Estimated by a model fitted to DFT

At the ML-predicted HSE06 level, the As_C-Cu_C pair in 3C-SiC (remark: shallow levels aren't counted) shows a depth of the +1/0 level below the CBM of 1.38 eV.

According to ML-predicted HSE06, the Na_Si-V_Si complex in β-Si3N4 (remark: shallow levels aren't counted) has a transition level below conduction band (-4/-5) of 2.3 eV.

At the estimated HSE06 level, one Ge atom in place of a host In atom in the first coordination shell of one Cr atom in an interstitial position in bixbyite In2O3 (remark: shallow levels aren't counted) shows a depth of the +2/+1 level below the CBM of 0.49 eV.

At the surrogate HSE06 level, the first-neighbour pair formed by Ti at a site normally held by Ga and C on the Ga sublattice in zinc-blende GaAs (remark: shallow levels aren't counted) shows a depth of the 0/-1 level below the CBM of 0.04 eV.

According to surrogate HSE06, a complex of C at an O site and a Li_i interstitial in rutile (TiO2) (remark: shallow levels aren't counted) has a transition level below conduction band (+5/-1) of 0.81 eV.

According to ML-estimated HSE06, boron at a hafnium site next to an extra, interstitial hafnium atom in m-HfO2 (remark: shallow levels aren't counted) has a charge transition level (0/-1) below the conduction band minimum of 1.02 eV.

According to estimated HSE06, As substituting for Ge and a single Ge interstitial on neighbouring sites in diamond-cubic Ge in Fd-3m (remark: shallow levels aren't counted) has a transition level below conduction band (+1/0) of 0.13 eV.

At the ML-estimated HSE06 level, Cd on Al's site next to Ga on Al's site in α-Al2O3 in R-3c (remark: shallow levels aren't counted) shows a ε(0/-1) measured down from the conduction band edge of 7.07 eV.